# A fitted model's guesses for known or invented materials (not simulated directly)

## Zn (0001)/Ti-ended Mn5Si3-structured Ti5Si3 (10−11)
ML-r2SCAN+rVV10 results
remark: this method failed a lab check
adhesion work (no more than twice the surface energy of the metal): 1.15 J m⁻²

## Na (110)/rock salt-structured KBr (001)
ML-r2SCAN+rVV10 results
remark: this method failed a lab check
adhesion work (no more than twice the surface energy of the metal): 0.201 J m⁻²

## Co(0001) on O-ended PtCoO2(01−11) (delafossite structure)
ML-r2SCAN+rVV10 results
remark: this method failed a lab check
adhesion work (no more than twice the surface energy of the metal): 2.74 J m⁻²

## Ti (0001)/CoO-ended delafossite-structured PtCoO2 (01−11)
ML-r2SCAN+rVV10 results
remark: this method failed a lab check
adhesion work (no more than twice the surface energy of the metal): 4.79 J m⁻²

## Sb (0001)/wurtzite-structured BeO (10−10)
ML-r2SCAN+rVV10 results
remark: this method failed a lab check
adhesion work (no more than twice the surface energy of the metal): 0.263 J m⁻²

## CuZn (110)/wurtzite-structured GaN (11−20)
ML-r2SCAN+rVV10 results
remark: this method failed a lab check
adhesion work (no more than twice the surface energy of the metal): 1.62 J m⁻²

## In (101)/antifluorite-structured Na2O (111)
ML-r2SCAN+rVV10 results
remark: this method failed a lab check
adhesion work (no more than twice the surface energy of the metal): 0.490 J m⁻²

## Rh (001)/molybdenum disilicide-structured WSi2 (001)
ML-r2SCAN+rVV10 results
remark: this method failed a lab check
adhesion work (no more than twice the surface energy of the metal): 5.6 J m⁻²

## RuAl (110)/Ru-ended caesium chloride-structured RuSi (111)
ML-r2SCAN+rVV10 results
remark: this method failed a lab check
adhesion work (no more than twice the surface energy of the metal): 3.83 J m⁻²

## Tl (0001)/rutile-structured OsO2 (101)
ML-r2SCAN+rVV10 results
remark: this method failed a lab check
adhesion work (no more than twice the surface energy of the metal): 0.93 J m⁻²

## Sn (100)/ThH2-structured Pt2Si (100)
ML-r2SCAN+rVV10 results
remark: this method failed a lab check
adhesion work (no more than twice the surface energy of the metal): 1.19 J m⁻²

## RuAl (110)/valentinite-structured Sb2O3 (100)
ML-r2SCAN+rVV10 results
remark: this method failed a lab check
adhesion work (no more than twice the surface energy of the metal): 0.78 J m⁻²

## Cr(110) on Mg2SiO4(100) (olivine structure)
ML-r2SCAN+rVV10 results
remark: this method failed a lab check
adhesion work (no more than twice the surface energy of the metal): 1.21 J m⁻²

## Cu (001)/orthorhombic perovskite-structured CaSnO3 (001)
ML-r2SCAN+rVV10 results
remark: this method failed a lab check
adhesion work (no more than twice the surface energy of the metal): 1.57 J m⁻²

## Cu (111)/FeB-structured ZrSi (210)
ML-r2SCAN+rVV10 results
remark: this method failed a lab check
adhesion work (no more than twice the surface energy of the metal): 2.90 J m⁻²

## CuZn (110)/monoclinic tungsten trioxide-structured WO3 (001)
ML-r2SCAN+rVV10 results
remark: this method failed a lab check
adhesion work (no more than twice the surface energy of the metal): 0.73 J m⁻²